Estimates for ideal, clean interfaces

We ran surrogate r²SCAN+rVV10 on Zr(0001) on C-ended W2C(110) (ζ-Fe2N structure) (remark: this method has passed no lab check, and failed one on pairs that react) and found that its reversible work per unit area to separate the interface into two free surfaces is 4.95 J/m^2. We ran surrogate r²SCAN+rVV10 on SrZnO₂(100) [Pnma] covered by SrY₂O₄(100) [Pnma] and found that its work per unit area to separate the interface into two free surfaces is 2.4 J/m^2.